Machine-learning estimates for real and hypothetical materials

Calculations on a (100)-oriented surface of KInSe₂ (space group No. 227) with ML-DFT (r2SCAN) yield an ionisation energy of 4.97 eV.